Machine-learning estimates, not calculations

compound & space group & case & method & remark & result \\
\hline
4H-CSi & P6₃mc & nearest-neighbor Ta(Si)–Cᵢ pair & ML-predicted HSE06 hybrid DFT & shallow levels aren't counted & (+2/+1) defect level above the top of the valence band 0.74 eV \\
monoclinic O₂Zr & - & nearest-neighbor Cᵢ–Naᵢ pair & ML-HSE06 hybrid DFT & - & pair binding energy (energy cost of separating the pair) for Cᵢ⁰ + Naᵢ⁺¹ ⇌ (Cᵢ-Naᵢ)⁺¹ 0.32 eV \\
GaInO₄Zn & P2/m & nearest-neighbor Fe(In)–Sc(Ga) pair, atomically ordered alloy & ML-estimated HSE06 hybrid DFT & - & pair binding energy (energy cost of separating the pair) for neutral pair from neutral constituents 0.05 eV \\
Si-I & - & substitutional vanadium impurity next to a native silicon interstitial & ML-estimated HSE06 hybrid DFT & - & pair binding energy (energy cost of separating the pair) for vanadium(Si)⁰ + Siᵢ⁺² ⇌ (vanadium(Si)-Siᵢ)⁺² 1.49 eV \\
bixbyite In2O3 & Ia-3 & Be on In's site next to a vacancy of In & ML-HSE06 hybrid DFT & - & pair binding energy (energy cost of separating the pair) for neutral pair from neutral constituents 1.2 eV \\
zinc blende AsB & - & nearest-neighbor C(As)–Naᵢ pair & estimated HSE06 hybrid DFT & - & pair binding energy (energy cost of separating the pair) for neutral pair from neutral constituents 2.5 eV \\
ordered zinc blende In₀.₅Ga₀.₅As & - & Nbᵢ migration, 5+ charge state & ML-predicted r2SCAN meta-GGA & - & migration barrier 1.89 eV \\
HfO₂ & Pca2₁ & nearest-neighbor As(O)–Be(Hf) pair & ML-HSE06 hybrid DFT & - & pair binding energy (energy cost of separating the pair) for neutral pair from neutral constituents 4.72 eV \\
ordered zinc blende Si₀.₅Ge₀.₅ & - & Crᵢ migration, neutral charge state & estimated HSE06 hybrid DFT & - & migration barrier 0.76 eV \\
wurtzite OZn & - & nearest-neighbor Cu(Zn)–Beᵢ pair & estimated HSE06 hybrid DFT & - & pair binding energy (energy cost of separating the pair) for Cu(Zn)⁰ + Beᵢ⁺² ⇌ (Cu(Zn)-Beᵢ)⁺² 0.38 eV \\
wurtzite BeO & - & nearest-neighbor Mo(Be)–Nᵢ pair & ML-HSE06 hybrid DFT & shallow levels aren't counted & (-1/-2) defect level above the top of the valence band 7.23 eV \\
rutile GeO₂ & - & migration of the W(Ge)–V(Ge) pair, 2- charge state & ML-r2SCAN meta-GGA & - & migration barrier 3.56 eV \\
beta-Ga₂O₃ & - & nearest-neighbor Mg(Ga)–Fᵢ pair & ML-HSE06 hybrid DFT & - & pair binding energy (energy cost of separating the pair) for Mg(Ga)⁻¹ + Fᵢ⁻¹ ⇌ (Mg(Ga)-Fᵢ)⁻² -0.02 eV \\
sinoite (N₂OSi₂) & - & nearest-neighbor In(Si)–Te(N) pair & ML-estimated HSE06 hybrid DFT & shallow levels aren't counted & (0/-2) defect level above the top of the valence band 5.61 eV \\
cubic O₃Sc₂ & Ia3̄ & nearest-neighbor Be(Sc)–F(O) pair & ML-predicted HSE06 hybrid DFT & - & pair binding energy (energy cost of separating the pair) for Be(Sc)⁻¹ + F(O)⁻¹ ⇌ (Be(Sc)-F(O))⁻² 0.42 eV \\
w-AlN & - & nearest-neighbor As(Al)–Ca(Al) pair & surrogate HSE06 hybrid DFT & shallow levels aren't counted & (+1/-1) defect level above the top of the valence band 3.64 eV \\